| Formula | Space group | System | Method | Result |
|---|---|---|---|---|
| La8CoRh2Pt | P2/m | (31-1) surface | ML-r2SCAN | *CH₃ adsorption energy ΔE from r2SCAN 0.03 eV |
| Pt2 Zn9 | P2₁/c | (111) surface plane | ML-RPBE | DFT-RPBE adsorption energy E_ads of H -0.07 eV |